Machine-learning estimates, not calculations

PdCoO2 (0001) (R-3m) grown on Nb5N6 (0001) (P63/mcm); ML-estimated r²SCAN+rVV10; work of separation 4.13 J/m²
Sr (001) on rhombohedral perovskite-structured LaAlO3 (11−20); ML-estimated r²SCAN+rVV10 (remark: this method failed a lab check: a work of adhesion's change between two substrates); work of separation 0.92 J/m²
Ba3SnO (100) (Pm-3m) grown on NbGa3 (001) (I4/mmm); ML-estimated r²SCAN+rVV10; work of separation 1.77 J/m²
Zr2Ni (110) (I4/mcm) grown on BeO (10-10) (P63mc); ML-estimated r²SCAN+rVV10 (remark: this method failed a lab check: work of separation); work of separation 2.15 J/m²
Cmcm YGe(111) on I4/mcm W2B(101); ML-estimated r²SCAN+rVV10; work of separation 3.26 J/m²
FePd (101) (P4/mmm) grown on Si2N2O (100) (Cmc21); ML-estimated r²SCAN+rVV10 (remark: this method failed a lab check: work of separation); work of separation 2.61 J/m²
NiAl (110) (Pm-3m) grown on Ba3SnO (100) (Pm-3m); ML-estimated r²SCAN+rVV10; work of separation 1.64 J/m²
Ga (010) on wolframite-structured MgWO4 (−111); ML-estimated r²SCAN+rVV10 (remark: this method failed a lab check: a work of adhesion's change between two substrates); work of separation 0.67 J/m²